A fitted model's guesses for materials that may not exist:

With ML-r²SCAN, we obtain for rhombohedral Hf<sub>4</sub>C<sub>2</sub>Bi (R-3m, #166) an average linear thermal expansivity at T = 300 K of 7.6 ×10⁻⁶ K⁻¹. With ML-r2SCAN+rVV10, we obtain for orthorhombic C<sub>12</sub>Na<sub>8</sub>MgN<sub>10</sub>S<sub>2</sub> (Aea2, #41) an electron band mass of 1.82 m_0. Calculations on Be(0001) on TaN(10−11) (ε-TaN structure) with ML-r2SCAN+rVV10 (remark: this method failed a lab check) yield a work of separation of 2.87 J/m². Calculations on sulfur vacancy diffusion in tetragonal Y<sub>5</sub>Mn<sub>8</sub>Fe<sub>2</sub>As<sub>4</sub>S<sub>11</sub> (P4/nmm, #129) (path: the easiest) with ML-r2SCAN on a learned potential's paths yield a migration energy ΔE<sub>m</sub> of 1.37 eV. Calculations on 2L-Ag<sub>2</sub>TeO<sub>3</sub> with ML-r2SCAN+rVV10 (remark: this method failed a lab check) yield a work of separation of 0.512 J/m². Calculations on ZrNi<sub>3</sub> on a Si(001) substrate, with interfacial Ga with ML-r²SCAN yield an interfacial energy of 0.32 J/m². With ML-r²SCAN, we obtain for a stack with a mixed oxide of magnesium (75%) and zirconium (25%) between amorphous SiO<sub>2</sub> and amorphous HfO<sub>2</sub> (remark: a learned potential made the glass; this method failed a lab check; the HfO2 is largely crystalline) a shift in threshold voltage of -0.279 V. Calculations on the PtS<sub>2</sub>(0001)/RuGa<sub>2</sub>(001) interface with ML-r2SCAN+rVV10 with HSE06 band edges yield a valence band discontinuity ΔE<sub>v</sub> (positive if higher in PtS<sub>2</sub>) of -0.70 eV. Calculations on In12H19KO6 (P21) with ML-r2SCAN+rVV10 yield a valence-band hole effective mass of 1.98 m_0. Calculations on Be2SnGeP4 (P-4m2) with ML-r²SCAN yield a Tr(κ<sub>L</sub>)/3 of the isotopically pure material at 300 K (BTE, r2SCAN functional) of 56 W/(m·K). Calculations on Sr6P6IBrO20 (Pnma) with ML-r²SCAN yield a valence-band hole effective mass of 7.4 m_0. With ML-r2SCAN+rVV10, we obtain for the (21-31) surface of rhombohedral CdPd<sub>2</sub>Te<sub>6</sub> (R-3, #148) a surface energy per unit area of 0.50 J/m². Calculations on a-Si<sub>0.8</sub>Ta<sub>0.14</sub>Al<sub>0.06</sub>O<sub>1.129</sub>N<sub>0.608</sub> with ML-r²SCAN (remark: a learned potential made the glass) yield a per-atom formation energy of -2.16 eV per atom. Calculations on the potassium aluminum protactinium nitride KAlPaN₃ (P-6c2) with ML-r²SCAN yield a shear modulus of 52 GPa. Calculations on the (201) surface of Ca3LaP3 (P213) (from the bulk band edges) with ML-HSE yield an ionization potential of 3.61 eV. Calculations on AgWF6 (P-1) with ML-r2SCAN+U yield a predicted band-gap energy of 1.66 eV. With ML-r²SCAN, we obtain for monoclinic Y<sub>6</sub>As<sub>2</sub>PS<sub>3</sub> (C2/m, #12) a K<sub>0</sub> of 89 GPa. Calculations on tetragonal C<sub>16</sub>H<sub>24</sub>AgKGe<sub>4</sub>O<sub>12</sub> (I4/m, #87) with ML-r2SCAN+rVV10 yield a valence-band hole effective mass of 9.1 m_0. Calculations on triclinic La<sub>3</sub>AuGe (P-1, #2) with ML-r²SCAN yield an average linear thermal expansivity at T = 300 K of 12.0 ×10⁻⁶ K⁻¹. With ML-r²SCAN, we obtain for OSb2 (Pnnm) a K<sub>0</sub> of 32.6 GPa. With ML-r2SCAN+rVV10, we obtain for CsInSiO4 (R3) an electron band mass of 0.51 m_0. With ML-r2SCAN+rVV10, we obtain for amorphous Ge16Sb13Se52Te19 (remark: a learned potential made the glass) an energy of formation ΔE<sub>f</sub> of -0.12 eV per atom. With ML-r2SCAN+rVV10, we obtain for a-P<sub>23</sub>S<sub>77</sub> (remark: a learned potential made the glass) an E of 11.4 GPa. With ML-r2SCAN+rVV10 with HSE06 band edges, we obtain for As vacancy in InAsSe (Cm) (remark: further charges may be stable) an E(-/0) - E<sub>VBM</sub> of 0.69 eV.